A fitted model's guesses (not calculations)

Pd(001) on MgF2(110) (rutile structure); ML-r2SCAN+rVV10 with HSE06 band edges; Φ$_{Bn}$ 3.41 eV